Surrogate-model predictions for materials that may not exist:

ML-r²SCAN run on Cu6AuIn [P-6m2] finished: A^U = 0.241
ML-r²SCAN run on CaAl2Sb2O7 [R32] finished: A^U = 1.30
ML-r²SCAN run on BaSmMgTe2S [P-1] finished: A^U = 0.58
ML-r2SCAN+U run on Ca2AlTaSe6 [Fmm2] finished: A^U = 1.59
ML-r²SCAN run on VTi8 [Cmce] finished: A^U = 0.94
ML-r2SCAN+rVV10 run on Li3Ag3Bi6Ru2Se16 [R-3m] finished: A^U = 0.50
ML-r²SCAN run on In3O3(PO4) [R3m] finished: A^U = 1.22
ML-r²SCAN run on Ag4FeGe2S7 [C2] finished: A^U = 0.74